# Approximate values from a learned model (not calculations)

ML-r2SCAN+rVV10 with HSE06 band edges predicts that Pn-3m Cu2O(111) on top of Pnma SrZnO2(001) has a valence band offset (Cu2O relative to SrZnO2) of 1.82 eV.

ML-r²SCAN gives the c-BN(110)–SrVO3 interface an interfacial energy per unit area (γ_int) of 1.14 J/m2.

ML-r²SCAN gives amorphous Si48Zn23Na20Hf9 oxide (remark: a learned potential made the glass) a static relative permittivity εr of 7.42.

ML-HSE06 predicts that a silicon substitutional on gallium in GaAl3P4 in #215 (remark: further charges may be stable) has a (0/+1) charge transition level above the VBM of 2.24 eV.

ML-r2SCAN+rVV10 predicts that a-Al0.5La0.5O1.186N0.209 (remark: a learned potential made the glass) has a mass density ρm of 5.01 g cm⁻³.

ML-r2SCAN+rVV10 predicts that the (100) C2H5LiN3O3PS2 surface in #2 (from the bulk band edges) has an ionization potential (IP) of 6.18 eV.

an ML model of a dielectric-dependent hybrid + SOC gives the β-AlGaO3–β-AlIn0.25Ga0.75O3 heterointerface, strained to β-Al0.25Ga1.75O3 (010) (remark: this method failed a lab check) a valence band offset (β-AlGaO3 relative to β-AlIn0.25Ga0.75O3) of 0.08 eV.

ML-r2SCAN+rVV10 predicts that the Al(111)–MoC(10−10) interface (remark: this method failed a lab check) has a work of separation of 3.57 J/m2.

ML-r²SCAN gives AuMg on a-HfO2 (remark: a learned potential made the glass; this method failed a lab check) a gate electrode EWF of 3.50 eV.

ML-r2SCAN+rVV10 gives a-Ge69P3Te28 (remark: a learned potential made the glass) a mass density ρm of 5.35 g cm⁻³.

ML-r²SCAN gives RbLi3Ag2P2 in #2 a formation energy from the elements of -0.51 eV per atom.

ML-r2SCAN+rVV10 predicts that amorphous Si82Ca18 oxynitride with 14% N (remark: a learned potential made the glass) has a mass density ρm of 2.54 g cm⁻³.